formula & symmetry & case & method & remark & result \\
\hline
non-crystalline Al31.2Si10.4O39.7N18.7 & - & - & ML-r²SCAN+rVV10 & a learned potential made the glass & dens. 3.0 g/cm3 \\
non-crystalline Y34.1Si6Sr3O38.1N18.8 & - & - & ML-r²SCAN+rVV10 & a learned potential made the glass & dens. 4.8 g/cm3 \\
InPaH6 & C2/m, No. 12 & - & ML-r²SCAN+rVV10 & - & effective mass of holes 0.7 m_0 \\
Zn2Si2SbAs3 & C2, No. 5 & Ni dopant on a Zn site & ML-r²SCAN with HSE06 band edges & further charges may be stable & (+/0) defect level above the top of the valence band 0.0 eV \\
La6RbGa2 & Immm, No. 71 & - & ML-DFT (r2SCAN) & - & ħω_p 1.5 eV \\
SrNiF6 (10-10) & R-3m, No. 166 & from the bulk band edges & ML-r²SCAN+U & - & IP 9.9 eV \\
AlSbI6 & C2/m & - & ML-r²SCAN+rVV10 & - & ΔEf -0.6 eV per atom \\
Sr2AuRhO6 & C2/m, No. 12 & Ba dopant on a Sr site, in the growth regime where the defect forms most readily & ML-r²SCAN with HSE06 band edges & further charges may be stable & energy of defect formation with the Fermi level at the gap centre 0.3 eV \\
a-ZrO2 covered by crystalline MoZnC2, with 4.5 O/nm² at the interface & - & - & ML-DFT (r2SCAN) & a learned potential made the glass; this method failed a lab check & eWF 4.1 eV \\
YPd4Zn8 & I4/mmm & - & ML-DFT (r2SCAN) & - & ħω_p 5.3 eV \\
Ba3Ni & Cmcm, No. 63 & - & ML-r²SCAN+rVV10 & - & ħω_p 1.8 eV \\
TaCu2 & P6222, No. 180 & - & ML-r²SCAN, quasi-harmonic to first order & - & average linear CTE at room temperature (r2SCAN) 10 ppm/°C \\